Surrogate-model predictions

[ML-predicted DFT-HSE06] m-HfO2, Br-Lu pair (Br_O–Lu_Hf): pairing energy for (Br_O–Lu_Hf)⁻² from Br_O⁻¹ + Lu_Hf⁻¹ (> 0 is attractive) = 0.21 eV